Neural-network predictions for known or invented materials (not first-principles results).

We ran ML-r2SCAN+rVV10 on Fm-3m potassium iodide (110) grown on P-4m2 InGaAs2(100) [zincblende (110)], lattice match 2 (remark: this method failed a lab check) and found that its work of separation is 0.3 J/m². When Fm-3m yttrium dodecaboride (110) grown on Pnma titanium monosilicide (001) is calculated with ML-r2SCAN+rVV10 (remark: this method failed a lab check), the work of separation is 3.2 J/m². When Fm-3m Co2MnSi(110) grown on P42/mnm iridium oxide (100), lattice match 2 is calculated with ML-r2SCAN+rVV10 (remark: this method failed a lab check), the work of separation is 3.3 J/m². When P41212 MgAs4(100) on I-42d CuGaSe2(110), fit 2 is calculated with ML-r2SCAN+rVV10 (remark: this method failed a lab check), the work of separation is 0.5 J/m². We ran ML-r2SCAN+rVV10 on Pm-3m strontium zirconate (110) grown on P21/c lanthanum tantalate (100) (remark: this method failed a lab check) and found that its work of separation is 1.5 J/m². When P63/mcm Zr5Al3C(0001) grown on Fm-3m iridium(111) is calculated with ML-r2SCAN+rVV10 (remark: this method failed a lab check), the work of separation is 5.1 J/m². We ran ML-r2SCAN+rVV10 on Fm-3m aluminum(111) grown on I4/mcm dicobalt boride (101) (remark: this method failed a lab check) and found that its work of separation is 4.1 J/m². When Im-3m tungsten(111) grown on I4/mcm thallium indium ditelluride (110) is calculated with ML-r2SCAN+rVV10 (remark: this method failed a lab check), the work of separation is 1.9 J/m².